- As1 Ca2 P2 Pd3 (space group No. 71): ML-r²SCAN plasma frequency 3.36 eV
- Pt5 Sc2 Si2 Zr1 (space group No. 127): ML-r²SCAN plasma frequency 3.61 eV
- Mg4 Ta3 (space group No. 139): ML-r²SCAN plasma frequency 4.37 eV
- SrIr4Sn6 (space group I-42m): ML-r²SCAN plasma frequency 2.73 eV
- Ca2ScTeO6 (space group P6/mmm): ML-r²SCAN plasma frequency 1.96 eV
- ScMnPdSi2 (space group I-4m2): ML-r²SCAN plasma frequency 2.88 eV
- CuFe5N4 (space group C2/m): ML-r²SCAN plasma frequency 1.95 eV
- Ir1 Mg6 Tl2 (space group No. 12): ML-r²SCAN plasma frequency 4.82 eV